Calculated results with some random noise added

## 3C-SiC, Zr interstitial migration, 2+ charge state
approximate DFT-HSE06 results
remark: If the spin changes on the way, to 2 unpaired electrons, the barrier in r2SCAN could be as low as 1.84 eV
migration barrier for 3D diffusion: 2.03 eV

## C54 TiSi2, migration of the Cr_Ti–V_Ti pair
approximate DFT-r2SCAN results
barrier to migration in the [0 1 1] direction: 4.06 eV

## zinc-blende BAs, O interstitial migration, neutral charge state
approximate DFT-r2SCAN results
migration barrier for 3D diffusion: 2.36 eV

## BN [P63/mmc], Mn migration by the interstitial mechanism, hexagonal, charge +2, unpaired electrons: 5
approximate DFT-r2SCAN results
(0 0 1) in-plane migration barrier: 0.16 eV

## C [Fd-3m], Ar migration by the interstitial mechanism, diamond-cubic, charge 0
approximate DFT-HSE06 results
remark: At the highest saddle the closed shell isn't the lowest electronic state
migration barrier for 3D diffusion: 3 eV

## YF3 [Pnma], Pt migration by the interstitial mechanism, orthorhombic, charge +2
approximate DFT-HSE06 results
barrier to migration in the [0 1 0] direction: 1.71 eV

## orthorhombic Si2N2O, Cu interstitial migration, neutral charge state, unpaired electrons: 1
approximate DFT-r2SCAN results
barrier to migration in the [0 0 1] direction: 0.18 eV

## β-Si3N4, Mg interstitial migration, 2+ charge state
approximate DFT-HSE06 results
barrier to migration in the [0 0 1] direction: 0.23 eV

## BeO [P63mc], K migration by the interstitial mechanism, wurtzite, charge +1
approximate DFT-r2SCAN results
(0 0 1) in-plane migration barrier: 0.83 eV

## ZnTe [F-43m], Hf migration by the interstitial mechanism, zinc-blende, charge +1, unpaired electrons: 3
approximate DFT-r2SCAN results
remark: The search reached its limit of time before it had tried every likely hop, so a lower path is likelier than usual; If the spin changes on the way, to 1 unpaired electrons, the barrier in r2SCAN could be as low as 0.99 eV
migration barrier for 3D diffusion: 1.51 eV

## bcc Ta, migration of the Au_Ta–V_Ta pair
approximate DFT-r2SCAN results
migration barrier for 3D diffusion: 1.12 eV

## zircon-type HfSiO4, Al interstitial migration, 1+ charge state
approximate DFT-HSE06 results
migration barrier for 3D diffusion: 2.38 eV

## TiO2 [P42/mnm], Sb migration by the interstitial mechanism, rutile, charge +5
approximate DFT-r2SCAN results
remark: r2SCAN's barrier changed by -0.58 eV from the smaller supercell to the larger, so it may not be converged in the cell's size
(0 0 1) in-plane migration barrier: 1.6 eV

## garnet Al5Y3O12, migration of the N_O–V_O pair, 1- charge state
approximate DFT-r2SCAN results
remark: At the highest saddle the closed shell isn't the lowest electronic state
barrier to migration in the [1 -1 -1] direction: 3.35 eV

## monoclinic HfO2, vanadium interstitial migration, 2+ charge state, unpaired electrons: 3
approximate DFT-r2SCAN results
barrier to migration in the [1 0 1] direction: 2.46 eV

## bulk 2H-MoS2, migration of the N_S–V_S pair, 1+ charge state
approximate DFT-HSE06 results
remark: In r2SCAN, at the highest saddle, a mostly empty level lies below the host's valence edge, so the defect may not quite hold this charge there
(0 0 1) in-plane migration barrier: 3.85 eV

## Si [Fd-3m], Hf migration by the interstitial mechanism, diamond-cubic, charge +1, unpaired electrons: 3
approximate DFT-r2SCAN results
remark: If the spin changes on the way, to 1 unpaired electrons, the barrier in r2SCAN could be as low as 2.18 eV; If the spin changes on the way, to 1 unpaired electrons, the barrier in HSE06 could be as low as 2.21 eV
migration barrier for 3D diffusion: 2.34 eV

## zircon-type ZrSiO4, La interstitial migration, 3+ charge state
approximate DFT-r2SCAN results
remark: In r2SCAN a form with the displaced host atom further from the guest, or the host further rearranged, lies up to 0.2 eV below the lowest compact form
barrier to migration in the [0 0 1] direction: 1.64 eV

## fcc Ir, migration of the Pd_Ir–V_Ir pair
approximate DFT-r2SCAN results
migration barrier for 3D diffusion: 2.16 eV

## zinc-blende CdTe, Mn interstitial migration, 2+ charge state, unpaired electrons: 5
approximate DFT-r2SCAN results
remark: The lowest form's or the saddle's largest moves, in the smaller cell and then in HSE06, add up to over 0.8 Å, so HSE06's value is less sure
migration barrier for 3D diffusion: 0.15 eV

## hexagonal La2O3, Ru interstitial migration, 1+ charge state, unpaired electrons: 1
approximate DFT-r2SCAN results
(0 0 1) in-plane migration barrier: 2.49 eV

## rock-salt MgO, migration of the S_O–V_O pair, neutral charge state
approximate DFT-r2SCAN results
migration barrier for 3D diffusion: 5.16 eV

## tetragonal TiSrO3, Br interstitial migration, 1+ charge state
approximate DFT-r2SCAN results
remark: The lowest form's or the saddle's largest moves, in the smaller cell and then in HSE06, add up to over 0.8 Å, so HSE06's value is less sure
migration barrier for 3D diffusion: 1.02 eV

## diamond-cubic Ge, migration of the P_Ge–V_Ge pair, 2- charge state, unpaired electrons: 1
approximate DFT-r2SCAN results
remark: At the lowest form or the saddle a carrier is only weakly bound, and spreads over much of the supercell
migration barrier for 3D diffusion: 0.86 eV

## θ-Al2O3, Mo interstitial migration, 2+ charge state, unpaired electrons: 2
approximate DFT-r2SCAN results
barrier to migration in the [0 1 0] direction: 1.19 eV

## rhombohedral YOF, Ni interstitial migration, neutral charge state
approximate DFT-HSE06 results
(0 0 1) in-plane migration barrier: 0.66 eV

## TaC [Fm-3m], Pt migration by the vacancy mechanism, rock-salt, on Ta's site, paired with a vacancy of Ta
approximate DFT-r2SCAN results
remark: The search reached its limit of time before it had tried every likely hop, so a lower path is likelier than usual; The lowest form has the vacancy as far from the guest as the definition allows, so they may repel, and be kept together only by the definition
migration barrier for 3D diffusion: 4.57 eV